Rh(111) coating on scheelite-structured HfGeO$_{4}$(112) by ML-r2SCAN+rVV10 with HSE06 band edges → electron injection barrier 3.10 eV
hexagonal Ti$_{2}$AlN(0001)/cubic PmPo(100) by ML-r2SCAN+rVV10 (remark: this method failed a lab check) → work per unit area to separate the interface into two free surfaces 2.25 J m-2
cubic Pb(110)/orthorhombic GeS(100) by ML-r2SCAN+rVV10 with HSE06 band edges (remark: this method failed a lab check) → electron injection barrier 0.66 eV
amorphous Cu45Si29Ba17La9 oxide by ML-DFT (r2SCAN) (remark: a learned potential made the glass) → static dielectric constant 11.6
In$_{x}$Ga$_{1-x}$As (x = 0.375)–Zn$_{x}$Cd$_{1-x}$S (x = 0.625) heterointerface, (001) orientation, at the in-plane lattice constant of InP by ML-HSE06+SOC (remark: this method failed a lab check) → conduction band offset (Zn$_{0.625}$Cd$_{0.375}$S relative to In$_{0.375}$Ga$_{0.625}$As) 0.41 eV
amorphous Si83B12Zr5 oxynitride with 10% N by ML-r2SCAN+rVV10 (remark: a learned potential made the glass) → mass density ρ$_{m}$ 2.37 g/cc
a-Ga$_{0.6}$Dy$_{0.4}$O$_{1.5}$/4H-SiC insulator-semiconductor interface by ML-r2SCAN with hybrid band edges (remark: a learned potential made the glass; this method failed a lab check; 4f levels left out) → electron injection barrier -0.42 eV
Co6RhSc (space group P4/mmm), (111) surface by ML-DFT (r2SCAN) → electron work function 4.06 eV
a-Mg$_{0.6}$Zr$_{0.4}$O$_{1.4}$/WSe$_{2}$ monolayer insulator-semiconductor interface by ML-r2SCAN with hybrid band edges (remark: a learned potential made the glass; this method failed a lab check) → electron injection barrier 2.22 eV
tetragonal TaNi$_{2}$(001)/cubic SiC$_{2}$N$_{4}$(111) by ML-r2SCAN+rVV10 with HSE06 band edges (remark: this method failed a lab check) → electron injection barrier 2.87 eV
HoZrPt (space group I4/mmm, No. 139), neutral vacant holmium site, Ho-rich by ML-r2SCAN+rVV10 → formation energy 3.05 eV
WCoNi$_{6}$ (space group Amm2, No. 38) by ML-DFT (r2SCAN) → estimated VBM–CBM gap 0.00 eV